A fitted model's guesses (not simulated directly):

amorphous 63.9La2O3·21.3Al2O3·14.8CaO by ML-r2SCAN with HSE06's shift (remark: a learned potential made the glass; this method failed a lab check) → predicted E_Tauc 5.16 eV
amorphous Bi0.79Lu0.21O0.6N0.6 by ML-r2SCAN with HSE06's shift (remark: a learned potential made the glass; this method failed a lab check) → predicted E_Tauc 2.11 eV
amorphous Ti57Hf25Mg18 oxide by ML-r2SCAN with HSE06's shift (remark: a learned potential made the glass; this method failed a lab check) → predicted E_Tauc 4.20 eV
amorphous 58.3SiO2·19.8BaO·17.7GeO2·4.2Y2O3 by ML-r2SCAN with HSE06's shift (remark: a learned potential made the glass; this method failed a lab check) → predicted E_Tauc 5.88 eV